At the ML-r2SCAN+rVV10 level, Ta₂PdTe₆ (2L) (remark: this method failed a lab check) shows a work of adhesion (Wad) of 0.352 J/m².
At the ML-r2SCAN level, a ZrBi contact on 6H-SiC (0001̄) shows an energy per unit interface area of 1.55 J/m².
At the ML-r2SCAN+U level, SrSc7Ge7O22 (space group P21) shows a direction-averaged coefficient of linear thermal expansion (CLTE) at 300 K of 5.4 10⁻⁶/K.
At the ML-r2SCAN+rVV10 level, rhombohedral InSe (0001) with a tetragonal Zn₃P₂ (100) overlayer (remark: this method failed a lab check) shows an ideal work of separation (W_sep) of 0.26 J/m².